{"formula": "a-AgSbTeSe (atomic ratio Ag:Sb:Te:Se = 4:22:21:53)", "xc": "ML-r2SCAN with HSE06's shift", "remark": "a learned potential made the glass; this method failed a lab check", "estimated Tauc gap [eV]": 0.84}
{"formula": "a-Ta–Ba–Bi–Ti–O (18.9 at.% Ta, 4.9 at.% Ba, 4.6 at.% Bi, 4.2 at.% Ti and 67.4 at.% O)", "xc": "ML-r2SCAN with HSE06's shift", "remark": "a learned potential made the glass; this method failed a lab check", "estimated Tauc gap [eV]": 4.32}
{"formula": "a-SrSiSe (atomic ratio Sr:Si:Se = 15:36:49)", "xc": "ML-r2SCAN with HSE06's shift", "remark": "a learned potential made the glass; this method failed a lab check", "estimated Tauc gap [eV]": 2.35}
{"formula": "amorphous C47Al22Mg20Si11 oxide", "xc": "ML-r2SCAN with HSE06's shift", "remark": "a learned potential made the glass; this method failed a lab check", "estimated Tauc gap [eV]": 6.40}
{"formula": "a-Hf–Ti–La–O (24.6 at.% Hf, 7.1 at.% Ti, 2 at.% La and 66.3 at.% O)", "xc": "ML-r2SCAN with HSE06's shift", "remark": "a learned potential made the glass; this method failed a lab check", "estimated Tauc gap [eV]": 4.37}
{"formula": "a-Hf–Al–Zr–Si–O (17.5 at.% Hf, 6.2 at.% Al, 6.2 at.% Zr, 4.5 at.% Si and 65.6 at.% O)", "xc": "ML-r2SCAN with HSE06's shift", "remark": "a learned potential made the glass; this method failed a lab check", "estimated Tauc gap [eV]": 5.50}
{"formula": "a-Si–Al–O–N (38.2 at.% Si, 2 at.% Al, 20.3 at.% O and 39.4 at.% N)", "xc": "ML-r2SCAN with HSE06's shift", "remark": "a learned potential made the glass; this method failed a lab check", "estimated Tauc gap [eV]": 4.94}
{"formula": "a-Hf–Zr–Sr–O (22.5 at.% Hf, 7 at.% Zr, 5.6 at.% Sr and 64.8 at.% O)", "xc": "ML-r2SCAN with HSE06's shift", "remark": "a learned potential made the glass; this method failed a lab check", "estimated Tauc gap [eV]": 5.41}
{"formula": "a-B–Ba–Si–Zr–O–N (14 at.% B, 11.8 at.% Ba, 10.9 at.% Si, 7 at.% Zr, 31.5 at.% O and 24.8 at.% N)", "xc": "ML-r2SCAN with HSE06's shift", "remark": "a learned potential made the glass; this method failed a lab check", "estimated Tauc gap [eV]": 3.75}
{"formula": "a-Ca–Al–Ti–O (27.9 at.% Ca, 10.2 at.% Al, 6.2 at.% Ti and 55.7 at.% O)", "xc": "ML-r2SCAN with HSE06's shift", "remark": "a learned potential made the glass; this method failed a lab check", "estimated Tauc gap [eV]": 4.82}
{"formula": "amorphous Se56La44 oxynitride with 43% N", "xc": "ML-r2SCAN with HSE06's shift", "remark": "a learned potential made the glass; this method failed a lab check", "estimated Tauc gap [eV]": 3.37}
{"formula": "amorphous La58Ti16Zr15Sc11 oxide", "xc": "ML-r2SCAN with HSE06's shift", "remark": "a learned potential made the glass; this method failed a lab check", "estimated Tauc gap [eV]": 4.74}